Q: What does ML-r²SCAN+rVV10 give for amorphous Si80B11Ca9 oxynitride with 68% N (remark: a learned potential made the glass)?
A: The Young's modulus (Y) is 168 GPa.

Task: estimate the ML-r²SCAN+rVV10 result for amorphous As46Ba17Se37 (remark: a learned potential made the glass).
Answer: Young's modulus (Y) 22.5 GPa

Q: What does ML-r²SCAN+rVV10 give for amorphous Si62Ga38 oxynitride with 55% N (remark: a learned potential made the glass)?
A: The Young's modulus (Y) is 151 GPa.

Task: estimate the ML-r²SCAN+rVV10 result for amorphous Ge31Si21Sb20Te28 (remark: a learned potential made the glass).
Answer: Young's modulus (Y) 40.3 GPa

Q: What does ML-r2SCAN give for Co<sub>63</sub>Ni<sub>21</sub>P<sub>16</sub> glass (remark: a learned potential made the glass; the modulus is about 15% above a fully relaxed glass's)?
A: The Young's modulus (Y) is 149 GPa.

Q: What does ML-r²SCAN+rVV10 give for amorphous (SiO<sub>2</sub>)<sub>0.964</sub>(In<sub>2</sub>O<sub>3</sub>)<sub>0.036</sub> (remark: a learned potential made the glass)?
A: The Young's modulus (Y) is 66 GPa.

Q: What does ML-r²SCAN+rVV10 give for amorphous (BaO)<sub>0.694</sub>(Sc<sub>2</sub>O<sub>3</sub>)<sub>0.156</sub>(HfO<sub>2</sub>)<sub>0.15</sub> (remark: a learned potential made the glass)?
A: The Young's modulus (Y) is 57 GPa.

Task: estimate the ML-r2SCAN result for Ni<sub>62</sub>Ti<sub>29</sub>B<sub>9</sub> glass (remark: a learned potential made the glass; the modulus is about 15% above a fully relaxed glass's).
Answer: Young's modulus (Y) 131 GPa

Task: estimate the ML-r²SCAN+rVV10 result for amorphous Ta57In43 oxide (remark: a learned potential made the glass).
Answer: Young's modulus (Y) 99 GPa

Task: estimate the ML-r²SCAN+rVV10 result for amorphous In–O–N (44.2 at.% In, 34.6 at.% O and 21.2 at.% N) (remark: a learned potential made the glass).
Answer: Young's modulus (Y) 103 GPa

Q: What does ML-r²SCAN+rVV10 give for amorphous Te79Sn15Sb6 oxide (remark: a learned potential made the glass)?
A: The Young's modulus (Y) is 51.4 GPa.

Task: estimate the ML-r²SCAN+rVV10 result for amorphous Sb25In29Se46 (remark: a learned potential made the glass).
Answer: Young's modulus (Y) 31.3 GPa

Task: estimate the ML-r²SCAN+rVV10 result for amorphous Si<sub>62</sub>B<sub>3</sub>C<sub>26</sub>H<sub>9</sub> (at.%, 2.374 g/cm3) (remark: a learned potential made the glass).
Answer: Young's modulus (Y) 145 GPa

Task: estimate the ML-r²SCAN+rVV10 result for amorphous Y<sub>0.5</sub>Hf<sub>0.27</sub>Al<sub>0.23</sub>O<sub>0.654</sub>N<sub>0.654</sub> (remark: a learned potential made the glass).
Answer: Young's modulus (Y) 128 GPa

Q: What does ML-r²SCAN+rVV10 give for amorphous Si43C36Co21 oxide (remark: a learned potential made the glass)?
A: The Young's modulus (Y) is 50.3 GPa.

Task: estimate the ML-r²SCAN+rVV10 result for amorphous Zr<sub>0.72</sub>La<sub>0.28</sub>O<sub>1.569</sub>N<sub>0.194</sub> (remark: a learned potential made the glass).
Answer: Young's modulus (Y) 117 GPa

Task: estimate the ML-r²SCAN+rVV10 result for amorphous Sr53C32Ti15 oxide (remark: a learned potential made the glass).
Answer: Young's modulus (Y) 54 GPa

Task: estimate the ML-r²SCAN+rVV10 result for amorphous In8Ge11Sb9Se72 (remark: a learned potential made the glass).
Answer: Young's modulus (Y) 17.9 GPa

Task: estimate the ML-r²SCAN+rVV10 result for amorphous (Al<sub>2</sub>O<sub>3</sub>)<sub>0.445</sub>(Ga<sub>2</sub>O<sub>3</sub>)<sub>0.373</sub>(WO<sub>3</sub>)<sub>0.182</sub> (remark: a learned potential made the glass).
Answer: Young's modulus (Y) 115 GPa

Task: estimate the ML-r²SCAN+rVV10 result for amorphous Ti<sub>45</sub>Sn<sub>11</sub>Sb<sub>15</sub>S<sub>29</sub> (remark: a learned potential made the glass).
Answer: Young's modulus (Y) 74 GPa

Q: What does ML-r2SCAN give for Co<sub>46</sub>Zr<sub>18</sub>La<sub>11</sub>B<sub>25</sub> glass (remark: a learned potential made the glass; the modulus is about 15% above a fully relaxed glass's)?
A: The Young's modulus (Y) is 108 GPa.

Task: estimate the ML-r²SCAN+rVV10 result for amorphous Al<sub>0.86</sub>Sc<sub>0.14</sub>O<sub>1.225</sub>N<sub>0.183</sub> (remark: a learned potential made the glass).
Answer: Young's modulus (Y) 161 GPa

Task: estimate the ML-r²SCAN+rVV10 result for amorphous (ZrO<sub>2</sub>)<sub>0.66</sub>(SiO<sub>2</sub>)<sub>0.24</sub>(TiO<sub>2</sub>)<sub>0.1</sub> (remark: a learned potential made the glass).
Answer: Young's modulus (Y) 115 GPa

Q: What does ML-r²SCAN+rVV10 give for amorphous Si<sub>32</sub>Te<sub>9</sub>Se<sub>59</sub> (remark: a learned potential made the glass)?
A: The Young's modulus (Y) is 12.9 GPa.